ML estimates (not calculations):

[ML-r2SCAN meta-GGA] CaZnO₂ (space group P3₁21): E_b (electron polaron) = 117 meV
[ML-r2SCAN meta-GGA] Co₂CdO₄ (space group C2): estimated volumetric deformation potential of the energy gap = -0.34 eV
[ML-r2SCAN+U+rVV10] Rb₂Li₂V₅GaCl₁₈ (space group P3̄m1): vibrational free energy at 298 K = -18 meV atom⁻¹
[ML-r2SCAN meta-GGA] CaLa₂Ni₉ (space group P4̄m2): bulk modulus = 118 GPa
[ML-r2SCAN+U] Fe₂OF₃ (space group Cmcm), (110) facet: height of occupied surface states above the valence-band maximum (VBM) = 0.170 eV
[ML-r2SCAN meta-GGA] Sc₅MgZn₄ (space group P4/mmm): product of resistivity and electron mean free path along the most favourable axis = 13.6 ×10⁻¹⁶ Ω m²
[ML-r2SCAN meta-GGA] BaSr₃Ca₁₂Cu₂Au₆ (space group P4mm): lowest principal unscreened plasma frequency = 2.67 eV
[ML-r2SCAN meta-GGA] U3Hf2TaP6 (space group C2/m): unscreened Drude ħω_p = 2.54 eV
[ML-r2SCAN+rVV10 shifted to the HSE06 gap] Ba₂SrAl₂P₄ (space group C2/m): direct absorption onset at α = 10 μm⁻¹ = 2.46 eV
[ML-r2SCAN meta-GGA] MgZrO₃ (space group Cc): minimum lattice thermal conductivity = 1.72 W/(m·K)
[ML-r2SCAN meta-GGA] Mn2Nb3Pd7 (space group P-3m1): energy gain of the FM state over the most stable alternative spin configuration = -39 meV per magnetic atom
[ML-r2SCAN meta-GGA] SrMgV₄In₄Ge₂O₂₂ (space group R3m): m_dh* = 7.5 mₑ
[ML-r2SCAN meta-GGA] Zr₂PdP (space group P2₁/m): stiffness coefficient c11 = 244 GPa
[ML-r2SCAN shifted to the HSE06 gap] CsUO₃Cl (space group P2₁/m): long-wavelength birefringence = 0.088
[ML-r2SCAN meta-GGA] PbZnOF₂ (space group P2₁/c), T = 300 K: 50% thermal conductivity accumulation frequency = 33.0 1/cm
[ML-r2SCAN+U and HSE06] MnV₄O₁₀ (space group Ima2): below-gap reflectance = 0.165
[ML-r2SCAN meta-GGA] BaCo₂B₂ (space group I4̄): T_lum (film thickness 10 nm) = 31.9 %
[ML-HSE06 hybrid DFT] VIn₄PO₁₀ (space group P3̄): estimated electronic band gap E_g with SOC included = 2.70 eV
[ML-r2SCAN meta-GGA] Hf₆ZnIn₂ (space group P6̄2m): N(E_F) = 0.74 per eV per atom
[ML-r2SCAN meta-GGA] Hf4MgAl3Ga2Re2 (space group P4mm): N(E_F) = 0.325 per eV per atom
[ML-r2SCAN meta-GGA] Ba₈Mg₄CoIr (space group C2/m): unscreened Drude ħω_p = 1.71 eV
[ML-r2SCAN meta-GGA] K2Pd5AlAs2 (space group I4/mmm): small-sphere absorption in water over the 400–700 nm range = 23.6 μm²/μm³
[ML-r2SCAN meta-GGA] UTiTa₂O₁₀ (space group Fddd): centre of the most intense infrared absorption band = 539 1/cm
[ML-r2SCAN meta-GGA] Zr6Zn11C6N4 (space group C2): optical reflectivity R at 450 nm = 41.3 %